Estimates for ideal, clean interfaces

Compound & Functional & Remark & Work of separation [J/m²] \\
\hline
half-Heusler TmNiSb(110) with a cubic Nb3Pt(110) overlayer & ML-r2SCAN+rVV10 & this method failed a lab check: work of separation & 3.2 \\
cubic BaMoO3(110) with an oP10-CrB4(101) overlayer & ML-r2SCAN+rVV10 & - & 1.9 \\